# Machine-learning estimates

ML-r²SCAN gives RuFe2Pd (Pmm2) a plasma frequency ωp of 3.86 eV. ML-r²SCAN+rVV10 with HSE06 band edges predicts that a P6₃/mmc Ti₂AlN (0001) contact on F4̄3m ZnS (111)A, lattice match 3 (remark: this method failed a lab check) has an Ec − EF at the interface of 1.07 eV. ML-r²SCAN gives TmFe4C4 (P42/n) a modulus of rigidity (G) of 90 GPa. ML-r²SCAN+rVV10 with HSE06 band edges gives an I4/mcm Nb₅Ge₃ (101) contact on Fm3̄m Be₂C (111) (remark: this method failed a lab check) an Ec − EF at the interface of 1.13 eV. ML-r²SCAN predicts that hexagonal Ag₃PdSr₂ (No. 183) has a ρ(300 K) of 12.9 uOhm cm. ML-HSE06+SOC predicts that an In₀.₂₅Ga₀.₇₅P₀.₃₁₂₅Sb₀.₆₈₇₅/InGaAs (75% In) heterostructure, strained to InP (001) (remark: this method failed a lab check) has a conduction band offset (In₀.₇₅Ga₀.₂₅As relative to In₀.₂₅Ga₀.₇₅P₀.₃₁₂₅Sb₀.₆₈₇₅) of -0.72 eV. ML-BEEF-vdW, on RPBE's structures gives a (001)-oriented surface of triclinic NiTa₄Se₂ (No. 2) an adsorption energy ΔE_H calculated with the BEEF-vdW functional of -0.27 eV. ML-HSE06 gives triclinic AgTeS (No. 1) a predicted bandgap energy of 0.54 eV. an ML model of a learned potential predicts that a-Ga₄₂Ge₂₄Sb₁₀Te₂₄ has a mass density ρm of 5.17 g/cc. ML-r²SCAN predicts that tetragonal Cd₄ZnS₅ (No. 82) has a r2SCAN-calculated ε_inf of 5.51. ML-r²SCAN gives amorphous Si37Y35Sc28 oxide (remark: a learned potential made the glass) a formation energy of -3.45 eV per atom. ML-r²SCAN+rVV10 predicts that monoclinic Zn₃As₂I₃Br₂F₇ (No. 6) has a hole effective mass mp* of 1.15 m_e. ML-r²SCAN predicts that orthorhombic SnAuMgSc (No. 74) has a predicted bandgap energy of 0.00 eV. ML-r²SCANh predicts that RbLuBeSe3 (Cmcm) has a low-frequency dielectric constant of 10.0. ML-r²SCAN gives monoclinic Pd₁₄Al₄Mn₄Er (No. 10) a modulus of rigidity (G) of 55 GPa. ML-r²SCAN+rVV10 with HSE06 band edges gives Im-3m Mo(110) on Fd-3m MgRh2O4(100) (remark: this method failed a lab check) an Ec − EF at the interface of 1.67 eV. ML-r²SCAN gives Rb2Cr4O13 (P21/c) a ΔEf of -1.86 eV per atom. ML-r²SCAN+rVV10 with HSE06 band edges predicts that a P4/mmm PdHg (110) contact on F4̄3m GaAs (111)B, lattice match 3 (remark: this method failed a lab check) has an Ec − EF at the interface of 0.94 eV. an ML model of the study of a defect (r²SCAN, against HSE06's band edges, with one trapped carrier's self-interaction removed) gives a Se-on-Ag antisite defect in orthorhombic Ag₅SbSe₄ (No. 36) (remark: further charges may be stable) a ΔHf of the defect at EF = E_VBM + Eg/2 in its most favorable growth limit of 1.11 eV. ML-r²SCAN+rVV10 with HSE06 band edges gives a Pd (110) contact to antimonene monolayer (remark: this method failed a lab check) an Ec − EF at the interface of 1.03 eV. ML-r²SCAN predicts that monoclinic YScO₄ (No. 10) (remark: without LO-TO splitting) has a top zone-centre optical mode of 926 cm⁻¹. ML-r²SCAN with HSE06 band edges gives a TaRh₃ contact to CdZnTe₂ (001) (remark: this method failed a lab check) an Ec − EF at the interface of 0.91 eV. ML-r²SCAN predicts that a neutral vacancy on the N sublattice in orthorhombic IrFe₁₅N₅ (No. 20) (N-rich) has an energy of formation of 0.47 eV. ML-r²SCAN on a learned potential's paths predicts that Te migration by the interstitial mechanism in Cr3AsTe2 (P-3m1) (path: the easiest) has a migration barrier Em of 0.33 eV. ML-HSE06 predicts that a substitutional Cl impurity at the O site in trigonal Pb₂BO₃Br (No. 150) (remark: further charges may be stable) has a trap level Et − Ev (+1/0) of 3.41 eV. ML-r²SCAN predicts that tetragonal Ir₆Sn₂Fe₉Y₃Yb₂ (No. 129) has a predicted bandgap energy of 0.00 eV. ML-HSE06 gives a substitutional Li impurity at the Be site in tetragonal ZnBeSi₂As₄ (No. 82) (remark: further charges may be stable) a trap level Et − Ev (0/-1) of 0.04 eV. ML-r²SCAN predicts that triclinic V₂MgO₆ (No. 2) has a bulk modulus K of 80 GPa. ML-r²SCAN gives monoclinic MgGeP₂O₈ (No. 15) (remark: without LO-TO splitting) a top zone-centre optical mode of 1222 cm⁻¹. ML-r²SCAN+rVV10 gives Cu5Te4 (Pbcm) a modulus of rigidity (G) of 20.0 GPa. ML-PBEsol predicts that a (101)-oriented surface of tetragonal Ga₆PtK (No. 123) has a WF of 3.19 eV. ML-r²SCAN gives a Tb contact to AlAs (110) an interface energy E_int of -2.29 J m-2.